# A fitted model's guesses for known or invented materials

Compound & Space group & System & Functional & Migration barrier [eV] \\
\hline
SrAg₂GaSi (strontium silver gallium silicide) & I4mm & Srᵢ diffusion, path: the easiest & ML-r2SCAN on a learned potential's paths & 0.5 \\
Sc₇PBr₁₂ & R3̄ & Sc vacancy diffusion, ion charge: 1, path: the easiest & ML-HSE06 on a learned potential's paths & 1.4 \\
Mo₂LiB₂ (molybdenum lithium boride) & Immm & B vacancy diffusion, path: the easiest & ML-r2SCAN on a learned potential's paths & 2.1 \\
Y₃InS₆ (yttrium indium sulfide) & Ia3̄ & Sᵢ diffusion, path: the easiest & ML-r2SCAN+rVV10 on a learned potential's paths & 0.6 \\
Sr₂InAlO₅ (strontium indium aluminum oxide) & P6₃/mmc & Sr vacancy diffusion, ion charge: 2, path: the easiest & ML-HSE06 on a learned potential's paths & 1.4 \\
elemental tin & Fm3̄m & Sn vacancy diffusion, path: the easiest & ML-r2SCAN on a learned potential's paths & 0.2 \\
Cs₂AgVS₄ (cesium silver vanadium sulfide) & Fddd & S vacancy diffusion, ion charge: -2, path: the easiest & ML-r2SCAN+rVV10 on a learned potential's paths & 0.8 \\
Sc₅HfN₅ (scandium hafnium nitride) & C2/m & N vacancy diffusion, path: the easiest & ML-r2SCAN on a learned potential's paths & 3.9 \\
PrCu2Sn2 & I4/mmm & Sn migration by the vacancy mechanism, path: the easiest & ML-r2SCAN on a learned potential's paths & 0.6 \\
Ca4HfTi3O12 & I4mm & Ca migration by the vacancy mechanism, charge: 2, path: the easiest & ML-HSE06 on a learned potential's paths & 2.2 \\
KHoS₂ (potassium holmium sulfide) & R3̄m & K vacancy diffusion, ion charge: 1, path: the easiest & ML-HSE06 on a learned potential's paths & 0.8 \\
Li₂ZnSiTe₄ & I4̄2m & Liᵢ diffusion, ion charge: 1, path: the easiest & ML-r2SCAN+rVV10 on a learned potential's paths & 0.3 \\